{"formula": "Ti4NbIn5", "sg": "P4/mmm", "case": "(103) surface", "xc": "ML-RPBE", "adsorption energy of OH calculated with the RPBE functional [eV]": -1.60}